At the ML-r2SCAN+rVV10 with HSE06 band edges level, a cubic SrSe(100)/corundum-type Mg<sub>4</sub>Nb<sub>2</sub>O<sub>9</sub>(0001) stack shows a VBO (SrSe relative to Mg<sub>4</sub>Nb<sub>2</sub>O<sub>9</sub>) of 2.6 eV.